crystal  theory  remark  electron Schottky barrier [eV]
rhombohedral Bi2Te3(0001) contacted by TaN(10-11) (P-62m)  ML-r²SCAN+rVV10 with HSE06 band edges  this method failed a lab check  -0.81
orthorhombic Si2CN4(100) contacted by rock-salt ThSe(100)  ML-r²SCAN+rVV10 with HSE06 band edges  this method failed a lab check  2.55
vacancy-ordered double perovskite Cs2ZrCl6(111) contacted by cubic BaMoO3(110)  ML-r²SCAN+rVV10 with HSE06 band edges  this method failed a lab check  0.44
perovskite CaSnO3(010) contacted by hexagonal YGa2(10-11)  ML-r²SCAN+rVV10 with HSE06 band edges  this method failed a lab check  0.55
P4/mbm Nb3Si2(100) on P21/m TiS3(001)  ML-r²SCAN+rVV10 with HSE06 band edges  this method failed a lab check  0.11
tetragonal NiSi3P4(100) contacted by cubic TaIr3(111)  ML-r²SCAN+rVV10 with HSE06 band edges  this method failed a lab check  0.53
Pnma SrRuO3(010) on Pa-3 RuS2(100)  ML-r²SCAN+rVV10 with HSE06 band edges  this method failed a lab check  0.13
R-3m PtCoO2(0001) on Pnma CaSc2O4(100)  ML-r²SCAN+rVV10 with HSE06 band edges  this method failed a lab check  2.29
P6/mmm TiB2(10-11) on Fm-3m NaCl(100)  ML-r²SCAN+rVV10 with HSE06 band edges  this method failed a lab check  2.50
cubic GaAs(100) contacted by fcc Rh(100)  ML-r²SCAN+rVV10 with HSE06 band edges  this method failed a lab check  1.13
tetragonal Ba4Sb2O(001) contacted by C15 ScNi2(100)  ML-r²SCAN+rVV10 with HSE06 band edges  this method failed a lab check  0.06
pyrochlore La2Sn2O7(100) contacted by monoclinic Ta2Se3(10-1)  ML-r²SCAN+rVV10 with HSE06 band edges  this method failed a lab check  1.21